Within ML-r2SCAN + spin-orbit coupling, BaSr2ZnSe4 (Cmcm) is found to have a valence-band spin-splitting coefficient α of 0.000 eV Å.

AlInF6 (R-3) was studied in ML-r2SCAN meta-GGA, where its estimated logarithmic volume derivative of the minimum direct bandgap equals -2.1 eV.